Neural-network predictions for known or invented materials (not calculations).

* (010)-oriented W8MoSi2Ge surface (space group Cccm): ML-DFT (r2SCAN) work function 4.56 eV
* ordered Ba1.5Sr1.5Cr2Se6 (space group P1): ML-DFT (r2SCAN) mean lattice thermal conductivity with one isotope of each element at 300 K by the Boltzmann equation in r2SCAN 0.76 W/(m K)
* non-crystalline Ca0.17As0.09Te0.74: ML-r2SCAN with HSE06's shift (remark: a learned potential made the glass; this method failed a lab check) predicted Tauc gap 0.86 eV
* Sm3CuGeS7 (space group P42/nmc): ML-DFT (r2SCAN) (remark: without LO-TO splitting) highest zone-center phonon 425 cm⁻¹
* (110)-oriented silver(I) iodate surface (space group Pna21), from the bulk band edges: ML-hybrid DFT (HSE06) ionization energy 6.82 eV
* osmium sesquisilicide (space group Pbcn), phosphorus atom occupying a silicon lattice site: ML-r2SCAN with HSE06 band edges (remark: further charges may be stable) transition level above valence band (+1/0) 1.43 eV
* a-Ti0.8Ta0.09W0.07Mo0.04: ML-DFT (r2SCAN) (remark: a learned potential made the glass) density 6.92 g/cm³
* non-crystalline lanthanum silicon aluminum oxynitride (Si/(La+Si+Al) = 0.44, Al/(La+Si+Al) = 0.04, N/(N+O) = 0.5): ML-r2SCAN+rVV10 (remark: a learned potential made the glass) Young's modulus 98 GPa
* ScRu2B3 (space group Cmcm): ML-DFT (r2SCAN) plasma frequency 2.89 eV
* PtN3O9 (space group P-1): ML-r2SCAN and HSE06 electronic permittivity 3.13
* KLiCe2O5 (space group I4/mcm), vacancy on the oxygen sublattice: ML-hybrid DFT (HSE06) (remark: further charges may be stable) transition level above valence band (+1/0) 3.29 eV
* amorphous Co72Nb18Hf10: ML-DFT (r2SCAN) (remark: a learned potential made the glass) density 9.84 g/cm³
* Cs2RbBiF6 (space group Fm-3m): ML-hybrid DFT (HSE06) electronic permittivity 2.20
* CuIn31O32 (space group Pmma), (001) surface: ML-DFT (r2SCAN) ionization energy 4.82 eV
* In0.5Al0.5As/In0.25Al0.75As0.375P0.625 on In0.1875Al0.125Ga0.6875As(110): ML-HSE06 + SOC (remark: this method failed a lab check) electron barrier from the first layer into the second 0.04 eV
* Ba2Sr3Ca5 (space group C2/c), (11-1) surface: an ML model of the study of adsorption in HSE06+D4 (starting from r2SCAN's structures) adsorption energy of H by HSE06+D4 -0.85 eV